Estimates for ideal, clean interfaces

We ran estimated r2SCAN+rVV10 on P2$_1$/m HfTe$_3$(001) on a P6$_3$/mmc PtSb(10$\bar{1}$0) substrate and found that its work of separation is 0.39 J/m².
We ran estimated r2SCAN+rVV10 on Pm$\bar{3}$m LaCd(111) on a P6$_3$22 Ni$_3$N(0001) substrate and found that its work of separation is 3.12 J/m².